Machine-learning estimates, not calculations

At the surrogate r²SCAN+rVV10 level, trigonal CaZn₂As₂(10-11) with an AlB2-type YSi₂(10-10) overlayer (remark: this method failed a lab check: work of separation) shows a work of interfacial separation of 0.8 J m-2. According to surrogate r²SCAN+rVV10, cubic Cs₂TeCl₆(110) with a rhombohedral PdCoO₂(01-12) overlayer (remark: this method failed a lab check: work of separation) has a work of interfacial separation of 0.4 J m-2. At the surrogate r²SCAN+rVV10 level, hexagonal NbN(10-11) with a hexagonal LaGa₂(0001) overlayer shows a work of interfacial separation of 2.7 J m-2. At the surrogate r²SCAN+rVV10 level, hexagonal SrAgP(10-10) with an orthorhombic ZrSi(010) overlayer (remark: this method failed a lab check: work of separation) shows a work of interfacial separation of 0.9 J m-2.